# ML estimates (not first-principles results)

orthorhombic PtPdSr2F12 in Pcca, no. 54, for T = 300 K; ML-r2SCAN; tunnelling contribution as a percentage of thermal conductivity: 38
orthorhombic Co2O3H3Br in Pmm2, no. 25, for T = 300 K; ML-r2SCAN+U; tunnelling contribution as a percentage of thermal conductivity: 7
monoclinic CePbK2S4 in P2/m, no. 10, for T = 300 K; ML-r2SCAN+rVV10; tunnelling contribution as a percentage of thermal conductivity: 10
LiNbO3-type SnMgO3, for T = 300 K; ML-r2SCAN+U; tunnelling contribution as a percentage of thermal conductivity: 1
SbO(PO4) in C2/c, at 300 K; ML-r2SCAN; tunnelling contribution as a percentage of thermal conductivity: 5
monoclinic LiMoO6As in P2_1/c, no. 14, for T = 300 K; ML-r2SCAN; tunnelling contribution as a percentage of thermal conductivity: 30
rhombohedral RhScF6 in R-3, no. 148, for T = 300 K; ML-r2SCAN; tunnelling contribution as a percentage of thermal conductivity: 5
triclinic Cu3As2O8 in P-1, no. 2, for T = 300 K; ML-r2SCAN+U; tunnelling contribution as a percentage of thermal conductivity: 5